Estimates, from a fitted model

For each compound: ML-estimated atomic volume [Å³ per atom]; ML-estimated bulk modulus [GPa]; ML-estimated melting point [K]; ML-estimated θ_D [kelvin]
ErCu4O: 13.3 131 1470 290
Te6H11AuBr3N2P: 19.3 14.2 503 150
Rb₃Pr₃P₄Se₁₆: 29 22.4 1081 170
Cs2CdSe2: 38 18.2 1038 130
AgAlVO₄(OH): 11.2 84 1084 430
I₂S₅O₆N₂: 20 13.4 401 180
Pr2Mg3Cu9Bi7: 21 68 1027 200
KBi2Rh2: 26 35.8 1113 150
Hg₃P: 23 33.7 495 100
NiH₈C₂S₂Br₂N₄: 13.4 15.2 586 240
PH₁₁AuC₆N₃F₂ (No. 12): 10.5 13.4 420 240
Mg₂.₄Be₀.₆Bi₂: 26 41.2 933 180
(ZrH3NH3)3Bi2I9: 20 13.8 639 150
Si₄Li₁₀O₁₃ (No. 2): 9.7 77 1493 720
C₅H₁₄SeClNO: 9.6 12.0 333 270
Rb₂La₂Zr₂P₁₀O₃₃: 14.6 49.7 1371 420